We used a machine-learned model to estimate what the named method would give for every value below; these are not calculations or measurements. Some random noise has been added.

Our ML-predicted HSE06 estimate of the interstitial trapping energy for a single Ni interstitial added to a vacancy decorated with two Sn on adjacent substitutional sites in diamond-cubic Ge (Fd3̄m) (remark: all defects neutral) is about 2.5 eV.
The ML-predicted r2SCAN segregation energy (energy change on moving the dopant from inside the semiconductor to its most stable interface site) for an extra Ru atom between lattice sites at the interface of NbGe₂ on Ge(110) (remark: an idealized interface) is -3.1 eV.
For the (Na_Si–Ni_Ge) defect complex in zinc-blende SiGe (compositionally ordered alloy), the pairing energy (energy cost of separating the pair) for neutral defects at the ML-predicted HSE06 level of theory is 1.71 eV.
The entry for a substitutional Mg atom at the interface of Pt on Si(110) (remark: an idealized interface) records the ML-predicted r2SCAN bulk-to-interface segregation energy as about -3.4 eV.
The ML-predicted r2SCAN data give the relaxed work of separation for an interface holding 5.2 atoms/nm² of N between Re(0001) and NbN(001) (remark: not checked against measurements) as 2.25 J m⁻².
According to ML-predicted HSE06, the binding energy (positive if they attract) (between neutral defects) for a complex of a C vacancy and a Bi atom occupying a C lattice site (V_C–Bi_C) in 4H-silicon carbide (P6_3mc, no. 186) equals 2.5 eV.
The ML-predicted r2SCAN data give the relaxed work of separation (impurity left on the energetically preferred surface) for Mo(110) bonded to NaCl(110) with 9.1e14 C atoms per square centimetre in between (remark: not checked against measurements) as about 0.42 J m⁻².
Note on interstitial Zr in the interfacial region of Ta₃Sn (relaxed from COD 4123983)/Si(110) (remark: an idealized interface): segregation energy per dopant atom with ML-predicted r2SCAN is -2.4 eV.
The ML-predicted r2SCAN+rVV10 number for the work of separation (relaxed, with the impurity staying on whichever surface gives the lower energy) of Pb(001) deposited over O at 1.50 monolayer coverage on Ta-terminated TaB₂(0001) (remark: this method has passed no lab check, and failed one on pairs that react) is about 0.5 J m⁻².
Within the ML-predicted HSE06 approximation, the neutral-interstitial binding energy for the defect in α-germanium made by adding B at an interstitial site to the Mg2V cluster takes the value 2.9 eV.
Property: relaxed film-substrate work of separation; system: Ta₂O₅(100) covered first with 0.71 ML of C and then with Sb(0001) (remark: this method failed a lab check: a work of adhesion's change between two substrates); ML-predicted r2SCAN+rVV10 value: 0.4 J m⁻².
The binding energy (positive if they attract) (between neutral defects) for B on Si's site next to Hf on Ge's site in zinc-blende SiGe (F-43m, an ordered alloy), according to ML-predicted HSE06, is 0.6 eV.
